Machine-learning estimates, not calculations

Calculations on a film of Ce (001) on SrO-terminated cubic perovskite-type SrTiO₃ (001) with ML-r2SCAN+rVV10 (remark: this method failed a lab check: a work of adhesion's change between two substrates) yield a work of separation of 1.33 J/m².
Calculations on orthorhombic BiInO₃ (110) covered by cubic IrP₃ (100) with ML-r2SCAN+rVV10 yield a work of separation of 1.4 J/m².